Machine-learning estimates, not calculations

ML-r2SCAN run on orthorhombic YF3, N interstitial in the +3 charge state finished: activation energy for migration = 1.04 eV
surrogate r2SCAN run on La2O3 (P-3m1), vacancy-mediated Nb_La (V_La partner), q = -1, hexagonal finished: migration barrier = 2.39 eV
ML-r2SCAN run on CdTe, Be(i)^+2, zinc-blende finished: kinetic barrier to long-range diffusion = 0.67 eV
surrogate r2SCAN run on Au (Fm-3m), vacancy-mediated Cu diffusion, fcc, on Au's site, paired with a vacancy of Au finished: rate-limiting migration barrier = 0.68 eV
surrogate HSE06 run on GeO2, Cr(i) with charge +1, α-quartz finished: hopping barrier for long-range diffusion = 0.38 eV
surrogate r2SCAN run on bulk 2H-WS2, diffusing Cu interstitials with charge +2 finished: activation energy for migration = 0.61 eV
surrogate r2SCAN run on SiC, N atom at an interstitial site carrying total charge -2, 4H finished: energy barrier for diffusion (excluding formation) = 2.28 eV
surrogate r2SCAN run on Ga2O3 (C2/m), vacancy-assisted Re on Ga sites (with V_Ga) carrying total charge +1, β-phase finished: activation energy for migration = 3.1 eV
ML-r2SCAN run on wurtzite GaN, -2 state of Fe on Ga moving with a neighbouring V_Ga finished: diffusion barrier = 2.17 eV
estimated r2SCAN run on bixbyite Y2O3, interstitial Si [+2] finished: migration barrier = 1.78 eV
ML-estimated r2SCAN run on wurtzite AlN, diffusing Ar interstitials in the 0 charge state finished: rate-limiting migration barrier = 1.14 eV
surrogate r2SCAN run on ZrO2 (P42/nmc), Mn migration by the interstitial mechanism, tetragonal, charge 0 finished: hopping barrier for long-range diffusion = 1.63 eV
estimated r²SCAN run on ordered crystalline IGZO (P2/m, No. 10), migration of the vanadium interstitial, 4+ charge state finished: migration barrier = 1.47 eV
surrogate HSE run on SiGe (F-43m), vanadium migration by the interstitial mechanism, ordered zinc-blende, charge +2 finished: migration barrier = 1.5 eV
ML-estimated r2SCAN run on TaC, Mn_C-V_C pair, rock-salt finished: energy barrier for diffusion (excluding formation) = 5.55 eV
estimated HSE06 run on TiO2 (I41/amd), vacancy-mediated Br diffusion, anatase, on O's site, paired with a vacancy of O, charge +3 finished: activation energy for migration = 2.07 eV
ML-estimated r2SCAN run on θ-Al2O3, Sr on interstitial sites in charge state +2 finished: activation energy for migration = 1.15 eV
estimated r2SCAN run on SnO (P4/nmm), Hf on interstitial sites with charge +4, tetragonal finished: rate-limiting migration barrier = 1.38 eV
surrogate r2SCAN run on BN, Be_B with a neighbouring V_B with charge -4, zinc-blende finished: hopping barrier for long-range diffusion = 3 eV
ML-r2SCAN run on silicon, interstitial Al atoms [-1] finished: migration barrier = 1 eV
ML-predicted r2SCAN run on ZnS, -2 state of Ba substituting Zn and migrating via a Zn vacancy, zinc-blende finished: long-range migration barrier = 1.87 eV
surrogate r2SCAN run on Cu, Cl_Cu with a neighbouring V_Cu, fcc finished: activation energy for migration = 0.79 eV
ML-r2SCAN run on LiTaO3 (R3c), W migration by the interstitial mechanism, rhombohedral, charge +3 finished: diffusion barrier = 2.5 eV
ML-r2SCAN run on zinc-blende GaAs, Y in interstitial configuration with charge +3 finished: activation energy for migration = 1.65 eV